# Surrogate-model predictions

At the ML-r2SCANh level, Cr<sub>3</sub>Mg<sub>2</sub>DyS<sub>8</sub> in R-3m (remark: without LO-TO splitting) shows a highest phonon wavenumber at q = 0 (without LO–TO splitting) of 381 cm^-1.

At the ML-r2SCAN+rVV10 level, Hg<sub>3</sub>Te<sub>2</sub>O in Pbcm (remark: without LO-TO splitting) shows a highest phonon wavenumber at q = 0 (without LO–TO splitting) of 473 cm^-1.

At the ML-r2SCAN meta-GGA level, lithium hafnate in Cmmm (remark: without LO-TO splitting) shows a highest phonon wavenumber at q = 0 (without LO–TO splitting) of 692 cm^-1.

At the ML-r2SCAN meta-GGA level, Nb<sub>4</sub>HfO<sub>8</sub> in P6<sub>3</sub>/mmc (remark: without LO-TO splitting) shows a highest phonon wavenumber at q = 0 (without LO–TO splitting) of 747 cm^-1.

According to ML-r2SCAN+U, Na3K3Cr2F12 in Ia-3d (remark: without LO-TO splitting) has a highest phonon wavenumber at q = 0 (without LO–TO splitting) of 556 cm^-1.

At the ML-r2SCAN meta-GGA level, SiRuPbO<sub>5</sub> in C2/c (remark: without LO-TO splitting) shows a highest phonon wavenumber at q = 0 (without LO–TO splitting) of 931 cm^-1.

According to ML-r2SCAN+rVV10, Sn<sub>6</sub>ZnGe<sub>7</sub>Te<sub>14</sub> in R3 (remark: without LO-TO splitting) has a highest phonon wavenumber at q = 0 (without LO–TO splitting) of 166 cm^-1.

At the ML-r2SCAN meta-GGA level, CrMnSb<sub>2</sub>O<sub>8</sub> in Cmmm (remark: without LO-TO splitting) shows a highest phonon wavenumber at q = 0 (without LO–TO splitting) of 769 cm^-1.

At the ML-r2SCAN meta-GGA level, Mg5Ta6Nb4O30 in I4/m (remark: without LO-TO splitting) shows a highest phonon wavenumber at q = 0 (without LO–TO splitting) of 922 cm^-1.

According to ML-r2SCAN meta-GGA, Zr2NiB2 in Immm (remark: without LO-TO splitting) has a highest phonon wavenumber at q = 0 (without LO–TO splitting) of 584 cm^-1.

According to ML-r2SCAN+U, Fe<sub>2</sub>LiKNa<sub>4</sub>F<sub>12</sub> in R-3m (remark: without LO-TO splitting) has a highest phonon wavenumber at q = 0 (without LO–TO splitting) of 568 cm^-1.

At the ML-r2SCAN meta-GGA level, orthorhombic cadmium diphosphide (remark: without LO-TO splitting) shows a highest phonon wavenumber at q = 0 (without LO–TO splitting) of 462 cm^-1.